Estimates for ideal, clean interfaces

β-W(111) covered by B2 VTc(100) | ML-estimated r2SCAN+rVV10 | work of separation 5.83 J/m²
Al2O3(01−12) (corundum type) with a Pt3Sn(111) overlayer | ML-estimated r2SCAN+rVV10 (remark: this method failed a lab check: a work of adhesion's change between two substrates) | work of separation 1.14 J/m²
trigonal Nd2O2Se(0001) covered by tetragonal Zr2Ni(211) | ML-estimated r2SCAN+rVV10 (remark: this method failed a lab check: work of separation) | work of separation 1.96 J/m²
fcc Au(111) covered by cubic ZrRu(110) | ML-estimated r2SCAN+rVV10 | work of separation 3.4 J/m²
Pm-3m PrHg(110) on P-6m2 MoP(10-10) | ML-estimated r2SCAN+rVV10 | work of separation 2.48 J/m²
orthorhombic GeAsSe(001) covered by CsCl-type NdZn(100) | ML-estimated r2SCAN+rVV10 (remark: this method failed a lab check: work of separation) | work of separation 1.91 J/m²
rutile-type ZnF2(110) with an Al(001) overlayer | ML-estimated r2SCAN+rVV10 (remark: this method failed a lab check: a work of adhesion's change between two substrates) | work of separation 0.64 J/m²
Pbcn W2C(111) on Pm-3m LuPd(110) | ML-estimated r2SCAN+rVV10 | work of separation 3.35 J/m²
rhombohedral GaF3(0001) covered by GaSe(0001) (P63/mmc) | ML-estimated r2SCAN+rVV10 | work of separation 0.22 J/m²
R32 Ni3Se2(10-11) on F-43m ZnTe(110) | ML-estimated r2SCAN+rVV10 (remark: this method failed a lab check: work of separation) | work of separation 0.61 J/m²
Sc-terminated aluminium diboride-type ScB2(11−21) with a Hf(0001) overlayer | ML-estimated r2SCAN+rVV10 (remark: this method has passed no lab check, and failed one on pairs that react) | work of separation 2.68 J/m²
F-43m InSb(110) on Immm CsS(101) | ML-estimated r2SCAN+rVV10 | work of separation 0.27 J/m²